Estimates for ideal, clean interfaces

Crystal; Theory; Interface separation energy [J m⁻²]
LaTaO4 (100) (P21/c)/CaZrO3 (001) (Pnma); ML-predicted r²SCAN+rVV10; 1.5